Predictions of a model fitted to DFT for possibly hypothetical materials (not first-principles results):

| Compound | Space group | Theory | Result |
|---|---|---|---|
| Hf3InB | Cmcm | ML-r2SCAN meta-GGA | interband part of Im ε(ω) at a photon energy of 5 eV 8.8 |
| Cu3Ca2O5 | Pmmm | ML-r²SCAN+U | maximum local magnetic moment 0.53 Bohr magnetons |
| monoclinic Al3Ir2Ba2 | No. 12 | ML-r2SCAN meta-GGA | spin polarization of the current 4 % |
| CuUTeO6 | Pnma | ML-r2SCAN meta-GGA | c-axis hole effective mass 5.7 m_0 |
| La2Pd2Au6Sb | P4/nmm | ML-r2SCAN meta-GGA | interband part of Im ε(ω) at a photon energy of 3 eV 10.9 |
| cubic Ga2AgNi | No. 216 | ML-r2SCAN meta-GGA | N(EF) 0.287 per eV per atom |
| tetragonal In2PtGaSi | No. 107 | ML-r2SCAN meta-GGA | absorption cross section per particle volume (C_abs/V) for a small sphere immersed in water, 700 to 1350 nm 3.93 μm²/μm³ |
| tetragonal CrYSrO4 | No. 107 | ML-r²SCAN+U and HSE06 | elastic tensor component C11 322 GPa |
| GeInKF6 | P312 | ML-r2SCAN meta-GGA | elastic tensor component C12 35 GPa |
| rhombohedral Gd2SrBa3Sb2O12 | No. 146 | ML-r2SCAN meta-GGA | Eb (electron polaron) 131 meV |
| cubic Bi5AgTe8 | No. 216 | ML-HSE06 hybrid DFT | index of refraction (n) 3.78 |
| monoclinic Zr3Al12Zn5TePd8 | No. 7 | ML-r2SCAN meta-GGA | largest principal value of ωp 4.32 eV |